Cs₄AgIrBr₂ (space group I4/mmm)
functional: ML-r²SCAN+rVV10 shifted to the HSE06 gap
ideal solar conversion efficiency of a 0.5 micron thick PV cell without phonon-assisted absorption: 16.3 %

TcCo2Al8 (space group Cmmm)
functional: ML-r²SCAN
magnitude of the spin polarization at the Fermi level: 2.2 %

BaTi₄Te₈ (space group R3̄m)
functional: ML-r²SCAN+rVV10
predicted Eg (with SOC): 0.00 eV

Nb₅Zn₁₂Pd₂N₆ (space group C2/m)
functional: ML-r²SCAN+rVV10
magnetic moment per atom: 0.000 μ_B/atom

Pd₃In₂ (space group P6₃/mmc)
functional: ML-r²SCAN
R at λ = 633 nm: 61.7 %

Sr₄BNbO₈ (space group Cmmm)
functional: ML-r²SCAN
frequency of the strongest IR mode: 710 cm^-1

Nb₃WIr₄ (space group Pmmm)
functional: ML-r²SCAN
imaginary part of the interband dielectric function at 3 eV: 27.2

TlLaF₄ (space group P4/mmm)
functional: ML-r²SCAN
energy offset of the second conduction band from the first: 1.09 eV

Si₁₉.₁Nb₈.₆Zr₄.₁O₆₈.₁ glass
functional: ML-r²SCAN+rVV10
remark: a learned potential made the glass
average cation CN: 4.53

Li₄CoMn₃O₈ (space group C2)
functional: ML-r²SCAN+U
magnetic moment per atom: 0.004 μ_B/atom

CaOAg₄Sn₂ (space group P6̄m2)
functional: ML-r²SCAN
modulus of elasticity in tension: 54 GPa

tetragonal Si₃Ge(110) [diamond structure (100)] on a trigonal SiO₂(011̄1) substrate
functional: ML-r²SCAN+rVV10
interfacial dipole: -1.25 eV

KVF₆ (space group R3̄m)
functional: ML-r²SCAN
hole effective mass along the c axis: 5.9 m_0

Mg4MnGa6SnAu (space group I-4m2)
functional: ML-r²SCAN
R at λ = 550 nm: 68.9 %

NH₄PO₂ (space group P1̄)
functional: ML-r²SCAN and r²SCAN+rVV10
largest ωLO among the polar modes: 3449 cm^-1

La₆Al₂SiS₁₄ (space group P3)
functional: ML-r²SCAN + SOC
SOC-corrected r2SCAN band gap: 2.37 eV